{"formula": "Ba₃Ca₂Bi₂B₂O₁₁", "sg": "P1̄, #2", "xc": "ML-r2SCAN", "enthalpy of formation [eV atom⁻¹]": -2.64}
{"formula": "SrHfO₃/BiYO₃ heterojunction on a (001) SrZr₀.₅Hf₀.₅O₃ substrate", "xc": "an ML model of a dielectric-dependent hybrid+SOC", "remark": "this method failed a lab check", "barrier height for holes going from SrHfO₃ to BiYO₃ [eV]": -1.46}
{"formula": "CaMn₃CrInBr₁₄", "sg": "P2₁, #4", "xc": "ML-r2SCAN+U+rVV10", "enthalpy of formation [eV atom⁻¹]": -1.24}
{"formula": "Li2N6Ag4O8Se2·2H2O", "sg": "P-1", "xc": "ML-r2SCAN and r2SCAN+rVV10", "εs": 6.9}
{"formula": "Cu₃VSe₄(110) with a cubic C(110) overlayer", "xc": "ML-r2SCAN+rVV10 with HSE06 band edges", "barrier height for holes going from C to Cu₃VSe₄ [eV]": -0.80}
{"formula": "amorphous tin-germanium-tellurium-selenium (12 at.% Sn, 38 at.% Ge, 44 at.% Te and 6 at.% Se)", "xc": "ML-r2SCAN with HSE06's shift", "remark": "a learned potential made the glass; this method failed a lab check", "estimated Tauc gap energy ET [eV]": 0.35}
{"formula": "NbP2O7", "sg": "Pca21", "case": "(010) surface, from the bulk band edges", "xc": "ML-r2SCAN", "ionization potential (IP) [eV]": 6.21}
{"formula": "TeOF₂", "sg": "P2₁, #4", "case": "(100) surface", "xc": "ML-r2SCAN+rVV10", "surface energy [J m-2]": 0.31}
{"formula": "ZrN(100) on top of V₂O₅(001)", "xc": "ML-r2SCAN+rVV10", "remark": "this method failed a lab check", "W_sep [J m-2]": 3.00}
{"formula": "amorphous Sc₁₉.₈Ti₁₆.₈O₆₃.₄", "xc": "ML-r2SCAN+rVV10", "remark": "a learned potential made the glass", "E_form [eV atom⁻¹]": -3.57}
{"formula": "Cd₃Sr₁₇O₂₀", "sg": "Pmm2, #25", "case": "temperature: 300", "xc": "ML-r2SCAN", "mean κ_lat at 300 K with no phonon–isotope scattering (r2SCAN phonon BTE) [W/(m·K)]": 4.7}
{"formula": "Li₃NbO₄", "sg": "I4̄3m, #217", "case": "W replacing Nb", "xc": "ML-DD-RSH-CAM", "remark": "further charges may be stable", "(0/-) thermodynamic transition level above the valence band edge [eV]": 5.95}
{"formula": "amorphous cobalt-hafnium (91 at.% Co and 9 at.% Hf)", "xc": "ML-r2SCAN", "remark": "a learned potential made the glass", "ρ [g cm⁻³]": 9.85}
{"formula": "Na₃LaU₂Te₆", "sg": "R3̄, #148", "xc": "ML-r2SCAN+rVV10", "effective mass of electrons [m0]": 0.51}
{"formula": "Ir(111)/LiNbO₃(112̄0) interface", "xc": "ML-r2SCAN+rVV10 with HSE06 band edges", "φBn [eV]": 1.45}
{"formula": "Be₃Ag₆Sn₃Se₈O₄", "sg": "P1̄, #2", "case": "In replacing Sn", "xc": "ML-r2SCAN with HSE06 band edges", "remark": "further charges may be stable", "(0/-) thermodynamic transition level above the valence band edge [eV]": 0.11}
{"formula": "amorphous Nb₂₀.₅W₈O₆₄.₄N₇.₂", "xc": "ML-r2SCAN+rVV10", "remark": "a learned potential made the glass", "Young's modulus (Y) [GPa]": 59}
{"formula": "In₀.₀₆₂₅Al₀.₁₂₅Ga₀.₈₁₂₅As/Zn₀.₉₃₇₅Hg₀.₀₆₂₅Se heterojunction on a (001) GaAs₀.₈₇₅Sb₀.₁₂₅ substrate", "xc": "ML-HSE06+SOC", "remark": "this method failed a lab check", "barrier height for electrons going from In₀.₀₆₂₅Al₀.₁₂₅Ga₀.₈₁₂₅As to Hg₀.₀₆₂₅Zn₀.₉₃₇₅Se [eV]": 0.00}
{"formula": "MgHf₃C₂", "sg": "P6₃/mmc, #194", "case": "neutral missing C atom, C-rich regime", "xc": "ML-r2SCAN", "defect formation energy [eV]": 2.92}
{"formula": "BaCl2·H2O", "sg": "Pnma", "case": "(013) surface", "xc": "ML-r2SCAN", "surface energy [J m-2]": 0.27}
{"formula": "single-layer GaSe/ZrTe₂ interface", "xc": "ML-r2SCAN+rVV10", "ideal work of separation (unrelaxed) [J m-2]": 0.24}
{"formula": "AgHg2AlTe4", "sg": "I-42m", "xc": "ML-HSEsol", "εs": 15.0}
{"formula": "HfTiFe2Cu7Hg6", "sg": "P63mc", "xc": "ML-r2SCAN, quasi-harmonic to first order", "mean linear thermal expansion coefficient at 300 K from r2SCAN [×10⁻⁶ K⁻¹]": 17.9}
{"formula": "amorphous Si₂₃.₁B₆.₉Zr₄.₅O₆₅.₅", "xc": "ML-r2SCAN+rVV10", "remark": "a learned potential made the glass", "ρ [g cm⁻³]": 2.50}